Task: estimate the ML-r2SCAN, quasi-harmonic to first order result for PdGe2 (P-3m1).
Answer: mean linear thermal expansion at 300 K by r2SCAN 15.6 10⁻⁶/K